Machine-learning estimates, not calculations

With ML-estimated r²SCAN+rVV10, we obtain for Pnma TiSi(001) on Fm-3m Rb2TeCl6(111) (remark: this method failed a lab check: work of separation) a work per unit area to separate the interface into two free surfaces of 0.93 J m-2. Calculations on the nickel(111)/lanthanum indate (001) interface with ML-estimated r²SCAN+rVV10 (remark: this method failed a lab check: a work of adhesion's change between two substrates) yield a reversible work per unit area to separate the interface into two free surfaces of 1.89 J m-2. With ML-estimated r²SCAN+rVV10, we obtain for the tetragonal lutetium phosphate (110)/monoclinic titanium trisulfide (001) interface a work per unit area to separate the interface into two free surfaces of 0.23 J m-2. With ML-estimated r²SCAN+rVV10, we obtain for P63/mmc Hf(10-11) on P212121 KAs(010) (remark: this method failed a lab check: work of separation) a work per unit area to separate the interface into two free surfaces of 1.56 J m-2. With ML-estimated r²SCAN+rVV10, we obtain for the tetragonal pentamolybdenum trisilicide (100)/tetragonal molybdenum disilicide (001) interface a work per unit area to separate the interface into two free surfaces of 4.02 J m-2. With ML-estimated r²SCAN+rVV10, we obtain for the hexagonal molybdenum disulfide (0001)/rhombohedral magnesium titanate (0001) interface a work per unit area to separate the interface into two free surfaces of 0.43 J m-2. Calculations on the monoclinic bismuth diselenide (100)/orthorhombic gold(III) oxide (110) interface with ML-estimated r²SCAN+rVV10 yield a work per unit area to separate the interface into two free surfaces of 1.77 J m-2. With ML-estimated r²SCAN+rVV10, we obtain for Cmmm Ta5B6(111) on P6/mmm TaB2(10-11) a work per unit area to separate the interface into two free surfaces of 3.62 J m-2. With ML-estimated r²SCAN+rVV10, we obtain for the titanium disilicide (021) (Cmcm)/orthorhombic dinickel germanide (001) interface a work per unit area to separate the interface into two free surfaces of 3.85 J m-2. With ML-estimated r²SCAN+rVV10, we obtain for the orthorhombic iridium monosilicide (010)/orthorhombic nickel monosilicide (001) interface a work per unit area to separate the interface into two free surfaces of 3.3 J m-2. With ML-estimated r²SCAN+rVV10, we obtain for Im-3m Fe(110) on C2/m Pt3Si(11-1) a work per unit area to separate the interface into two free surfaces of 4.3 J m-2. Calculations on the cubic lanthanum antimonide (100)/orthorhombic barium disilicate (100) interface with ML-estimated r²SCAN+rVV10 (remark: this method failed a lab check: work of separation) yield a work per unit area to separate the interface into two free surfaces of 0.55 J m-2. With ML-estimated r²SCAN+rVV10, we obtain for the tetragonal indium(110)/orthorhombic dicalcium silicide (001) interface (remark: this method failed a lab check: work of separation) a work per unit area to separate the interface into two free surfaces of 1.26 J m-2. Calculations on the gallium(010)/strontium oxide (001) interface with ML-estimated r²SCAN+rVV10 (remark: this method failed a lab check: a work of adhesion's change between two substrates) yield a reversible work per unit area to separate the interface into two free surfaces of 0.81 J m-2. With ML-estimated r²SCAN+rVV10, we obtain for the orthorhombic LaRh(010)/cubic potassium tantalate (110) interface (remark: this method failed a lab check: work of separation) a work per unit area to separate the interface into two free surfaces of 1.3 J m-2. With ML-estimated r²SCAN+rVV10, we obtain for the cubic V3Sb(100)/orthorhombic strontium carbonate (101) interface (remark: this method failed a lab check: work of separation) a work per unit area to separate the interface into two free surfaces of 1 J m-2.